Machine-learning estimates, not calculations

{"formula": "cubic LaRu2 (100) on top of monoclinic CoGe (001)", "xc": "ML-estimated r2SCAN+rVV10", "ideal work of separation [J/m2]": 3.83}
{"formula": "cubic Ba3SnO (100) on top of antiperovskite K3OI (100)", "xc": "ML-estimated r2SCAN+rVV10", "remark": "this method failed a lab check: work of separation", "ideal work of separation [J/m2]": 1.35}
{"formula": "cubic Ir (100) on top of monoclinic Sr2Ru3O10 (10-1)", "xc": "ML-estimated r2SCAN+rVV10", "ideal work of separation [J/m2]": 3.45}
{"formula": "rock-salt InTe (100) on top of anti-Ruddlesden-Popper Ca4P2O (001)", "xc": "ML-estimated r2SCAN+rVV10", "remark": "this method failed a lab check: work of separation", "ideal work of separation [J/m2]": 0.89}
{"formula": "hexagonal TaB2 (0001) on top of cubic La (100)", "xc": "ML-estimated r2SCAN+rVV10", "ideal work of separation [J/m2]": 3.82}
{"formula": "trigonal BaMg2P2 (0001) on top of tetragonal KInTe2 (100)", "xc": "ML-estimated r2SCAN+rVV10", "ideal work of separation [J/m2]": 0.41}
{"formula": "rhombohedral Ba2NF (10-14) on top of cubic LiBr (100)", "xc": "ML-estimated r2SCAN+rVV10", "ideal work of separation [J/m2]": 0.44}
{"formula": "orthorhombic YAlO3 (110) on top of orthorhombic AlGaN2 (010) [wurtzite (10-10)]", "xc": "ML-estimated r2SCAN+rVV10", "ideal work of separation [J/m2]": 1.8}
{"formula": "orthorhombic LaAsTe (101) on top of hexagonal SrAgP (10-10)", "xc": "ML-estimated r2SCAN+rVV10", "ideal work of separation [J/m2]": 0.66}
{"formula": "Fm-3m Al(111) on R-3m MgB9N(0001)", "xc": "ML-estimated r2SCAN+rVV10", "remark": "this method failed a lab check: work of separation", "ideal work of separation [J/m2]": 2.45}
{"formula": "cubic AgBr (100) on top of tetragonal Cu2CdSnS4 (001)", "xc": "ML-estimated r2SCAN+rVV10", "ideal work of separation [J/m2]": 0.5}
{"formula": "hexagonal Hf2S (10-12) on top of orthorhombic BiF3 (010)", "xc": "ML-estimated r2SCAN+rVV10", "remark": "this method failed a lab check: work of separation", "ideal work of separation [J/m2]": 2.61}
{"formula": "hexagonal WN (10-10) on top of tetragonal ZnP2 (001)", "xc": "ML-estimated r2SCAN+rVV10", "remark": "this method failed a lab check: work of separation", "ideal work of separation [J/m2]": 0.51}
{"formula": "cubic CoAl (100) on top of orthorhombic PtGe (101)", "xc": "ML-estimated r2SCAN+rVV10", "ideal work of separation [J/m2]": 4.25}
{"formula": "cubic HoTl (100) on top of cubic TaN (100)", "xc": "ML-estimated r2SCAN+rVV10", "ideal work of separation [J/m2]": 2.43}
{"formula": "Fm-3m KBr(100) on R-3m MgCN2(01-12)", "xc": "ML-estimated r2SCAN+rVV10", "ideal work of separation [J/m2]": 0.27}